Calculated results with some random noise added

approximate hybrid DFT (HSE06) gives S on O's site next to S on O's site in monoclinic HfO2 (space group P21/c) (remark: a level of S_O–S_O may be missing) a binding energy E_b (S_O²⁺ + S_O²⁺ → (S_O-S_O)⁴⁺, > 0 is attractive) of 0.14 eV.
approximate hybrid DFT (HSE06) gives the Sr–Sr complex (Sr_La–Sr_La) in rhombohedral perovskite AlLaO₃ a binding energy E_b (Sr_La⁰ + Sr_La⁰ → (Sr_La-Sr_La)⁰, > 0 is attractive) of 0.33 eV.
approximate hybrid DFT (HSE06) predicts that the vacancy–vacancy complex (Va_O–Va_O) in argutite (GeO₂) has a binding energy E_b (Va_O⁰ + Va_O⁰ → (Va_O-Va_O)⁰, > 0 is attractive) of 1.19 eV.
approximate hybrid DFT (HSE06) predicts that Mg on Ga's site next to a vacancy of As in zinc-blende GaAs (space group F-43m) (remark: v_As can rearrange into a lower defect) has a binding energy E_b (Mg_Ga⁻ + Va_As⁻ → (Mg_Ga-Va_As)²⁻, > 0 is attractive) of 0.77 eV.
approximate hybrid DFT (HSE06) gives the vacancy–N complex (Va_O–N_O) in baddeleyite (ZrO₂) a binding energy E_b (N_O⁻ + Va_O⁰ → (N_O-Va_O)⁻, > 0 is attractive) of 0.16 eV.
approximate hybrid DFT (HSE06) predicts that Fe on Ga's site next to interstitial Li in wurtzite GaN (space group P63mc) has a binding energy E_b (neutral pair from neutral constituents, > 0 is attractive) of 0.84 eV.
approximate hybrid DFT (HSE06) predicts that N on O's site next to N on O's site in hexagonal La2O3 (space group P-3m1) (remark: the host may rearrange around N_O(+2); the host may rearrange around N_O(+1); a level of N_O–N_O may be missing) has a binding energy E_b (N_O⁺ + N_O²⁺ → (N_O-N_O)³⁺, > 0 is attractive) of 4.64 eV.
approximate hybrid DFT (HSE06) predicts that the vacancy–vacancy complex (Va_F–Va_Ca) in CaF₂ (space group Fm3̄m) has a binding energy E_b (Va_Ca²⁻ + Va_F⁺ → (Va_Ca-Va_F)⁻, > 0 is attractive) of 1.4 eV.
approximate hybrid DFT (HSE06) gives the vacancy–Li complex (Va_O–Li_Be) in α-BeO a binding energy E_b (Li_Be⁻ + Va_O⁰ → (Li_Be-Va_O)⁻, > 0 is attractive) of 0.2 eV.
approximate hybrid DFT (HSE06) gives the vacancy–Si complex (Va_In–Si_Ga) in ZnGaInO₄ (space group P2/m) (an ordered alloy) (remark: Si_Ga–v_In(+2) can rearrange into a lower defect; the host may rearrange around Si_Ga–v_In(+2); a lower state of Si_Ga–v_In(+2) may be missing; Si_Ga–v_In can rearrange into a lower defect; the host may rearrange around v_In(0)) a binding energy E_b (Si_Ga⁺ + Va_In⁰ + h⁺ → (Si_Ga-Va_In)²⁺, > 0 is attractive) of 0.76 eV.
approximate hybrid DFT (HSE06) predicts that Be on Ga's site next to Zn on Ga's site in zinc-blende GaSb (space group F-43m) has a binding energy E_b (neutral pair from neutral constituents, > 0 is attractive) of -0.53 eV.
approximate hybrid DFT (HSE06) predicts that Bi on Si's site next to S on Si's site in diamond cubic Si (space group Fd-3m) has a binding energy E_b (Bi_Si⁰ + S_Si⁰ → (Bi_Si-S_Si)⁰, > 0 is attractive) of 1.89 eV.
approximate hybrid DFT (HSE06) predicts that the Sc–Be complex (Sc_Si–Be_Si) in 4H-SiC (remark: Be_Si–Sc_Si can rearrange into a lower defect) has a binding energy E_b (Be_Si⁰ + Sc_Si⁰ → (Be_Si-Sc_Si)⁰, > 0 is attractive) of 1.16 eV.
approximate hybrid DFT (HSE06) gives the Ti–Sn complex (Ti_Ga–Sn_Ga) in beta-Ga₂O₃ (space group C2/m) a binding energy E_b (Sn_Ga⁺ + Ti_Ga⁺ → (Sn_Ga-Ti_Ga)²⁺, > 0 is attractive) of -0.14 eV.
approximate hybrid DFT (HSE06) predicts that the S–C complex (S_O–C_O) in alpha-quartz SiO₂ (remark: C_O–S_O(-2) has rearranged away from the named sites) has a binding energy E_b (E_F at the CBM, > 0 is attractive) of 1.82 eV.
approximate hybrid DFT (HSE06) predicts that the Mg–F complex (Mg_Zn–F_O) in wurtzite ZnO has a binding energy E_b (E_F at the VBM, > 0 is attractive) of 0.31 eV.
approximate hybrid DFT (HSE06) gives Mg on Hf's site next to Si on Hf's site in HfZrO4 (space group Pc) (an ordered alloy) (remark: some electrons of Mg_Hf–Si_Hf(-4) may be the host's own; Mg_Hf–Si_Hf(-4) may not be converged; some electrons of Si_Hf(-2) may be the host's own) a binding energy E_b (E_F at the CBM, > 0 is attractive) of 0.37 eV.
approximate hybrid DFT (HSE06) predicts that the vacancy–N complex (Va_Y–N_O) in C-type Y₂O₃ (remark: the host may rearrange around v_Y(+2); a lower state of v_Y(+2) may be missing) has a binding energy E_b (Fermi level at the host's own trapped hole's level, > 0 is attractive) of 3.36 eV.
approximate hybrid DFT (HSE06) predicts that the N–Mg complex (N_O–Mg_Al) in theta-Al₂O₃ has a binding energy E_b (Mg_Al⁻ + N_O⁺ → (Mg_Al-N_O)⁰, > 0 is attractive) of 0.23 eV.
approximate hybrid DFT (HSE06) predicts that the Ta–C complex (Ta_W–C_S) in tungstenite (WS₂) (space group P6₃/mmc) has a binding energy E_b (E_F at midgap, > 0 is attractive) of -0.34 eV.
approximate hybrid DFT (HSE06) predicts that the Ta–N complex (Ta_W–N_Se) in 2H-WSe₂ (space group P6₃/mmc) has a binding energy E_b (E_F at midgap, > 0 is attractive) of 0.03 eV.
approximate hybrid DFT (HSE06) predicts that O on N's site next to Ti on Al's site in wurtzite AlN (space group P63mc) has a binding energy E_b (E_F at the CBM, > 0 is attractive) of 0.87 eV.
approximate hybrid DFT (HSE06) gives the Hf–B complex (Hf_Si–B_Si) in beta-Si₃N₄ (remark: some electrons of B_Si–Hf_Si(-3) may be the host's own; some electrons of Hf_Si(-2) may be the host's own) a binding energy E_b (B_Si⁻ + Hf_Si²⁻ → (B_Si-Hf_Si)³⁻, > 0 is attractive) of -0.48 eV.
approximate hybrid DFT (HSE06) predicts that the H–H complex (Hᵢ–Hᵢ) in bixbyite In₂O₃ has a binding energy E_b (neutral pair from neutral constituents, > 0 is attractive) of -0.5 eV.
approximate hybrid DFT (HSE06) gives F on O's site next to Sc on Ti's site in tetragonal SrTiO3 (space group I4/mcm) (remark: sensitive to the host's soft mode; the perfect host can distort, which the reference lacks) a binding energy E_b (neutral pair from neutral constituents, > 0 is attractive) of 3.31 eV.
approximate hybrid DFT (HSE06) predicts that the vacancy–Nb complex (Va_O–Nb_Ti) in rutile (TiO₂) (remark: sensitive to the host's soft mode) has a binding energy E_b (Fermi level at the host's own trapped electron's level, > 0 is attractive) of -0.46 eV.
approximate hybrid DFT (HSE06) predicts that the H–vacancy complex (Hᵢ–Va_N) in sinoite (Si₂N₂O) (remark: v_N–H_i can rearrange into a lower defect; v_N can rearrange into a lower defect) has a binding energy E_b (Va_N⁻ + Hᵢ⁻ → (Va_N-Hᵢ)²⁻, > 0 is attractive) of 0.69 eV.
approximate hybrid DFT (HSE06) predicts that C on P's site next to Zn on In's site in zinc-blende InP (space group F-43m) has a binding energy E_b (neutral pair from neutral constituents, > 0 is attractive) of -0.09 eV.
approximate hybrid DFT (HSE06) predicts that the vacancy–Ti complex (Va_O–Ti_Mg) in MgO (space group Fm3̄m) (remark: Ti_Mg–v_O(+4) may not be converged) has a binding energy E_b (Ti_Mg²⁺ + Va_O²⁺ → (Ti_Mg-Va_O)⁴⁺, > 0 is attractive) of -1.91 eV.
approximate hybrid DFT (HSE06) predicts that the vacancy–N complex (Va_Se–N_Se) in cubic ZnSe has a binding energy E_b (E_F at the VBM, > 0 is attractive) of 0.9 eV.